ordered Mg0.5Zn0.5O in P3m1, Dy_Mg center by ML-r²SCAN with HSE06 band edges (remark: further charges may be stable; 4f levels left out) → (0/+1) thermodynamic transition level above the valence band edge 3.44 eV
Nd2S3 in C2/m, Zr_Nd center by ML-r²SCAN with HSE06 band edges (remark: further charges may be stable; 4f levels left out) → (0/+1) thermodynamic transition level above the valence band edge 2.12 eV
CuFeO2 in R-3m, Th_Fe center by ML-r²SCAN with HSE06 band edges (remark: further charges may be stable) → (0/+1) thermodynamic transition level above the valence band edge 1.70 eV
BiO4Sb in C2/c, C_O center by ML-r²SCAN with HSE06 band edges (remark: further charges may be stable) → (0/+1) thermodynamic transition level above the valence band edge 2.72 eV